Surrogate-model predictions

When Ti diffusing interstitially in 3C-carborundum (F-43m) (3+ charge state) is calculated with surrogate HSE06, the migration barrier is 2.76 eV.
When P diffusing interstitially in θ-aluminum(III) oxide (C2/m) (1+ charge state) is calculated with ML-estimated r2SCAN, the migration barrier is 0.57 eV.
When Br diffusing interstitially in rhombohedral lanthanum aluminium oxide (R-3c) (1+ charge state) is calculated with ML-predicted r2SCAN, the migration barrier is 1.5 eV.
When Mn diffusing interstitially in tetragonal zirconium(IV) oxide (P42/nmc) (4+ charge state) is calculated with ML-predicted r2SCAN, the migration barrier is 2.09 eV.
When N diffusing interstitially in bixbyite diindium trioxide (Ia-3) (1+ charge state) is calculated with ML-HSE06, the migration barrier is 2.13 eV.